At the ML-DFT-r2SCAN level, Sr5AcSn5 (P-3m1) shows a resistivity at 300 K of 139 μΩ cm.

At the ML-DFT-r2SCAN level, glassy magnesium silicon oxide (Si/(Mg+Si) = 0.27) (remark: a learned potential made the glass) shows a formation energy of -2.9 eV/atom.

At the ML-DFT-r2SCAN level, rhombohedral Ba7P4O17(01-12) surface (R-3m, rhombohedral) shows a surface energy of 0.7 J/m2.

According to ML-r2SCAN+rVV10, NaTa3SnO9 (P21) has a shear modulus of 69 GPa.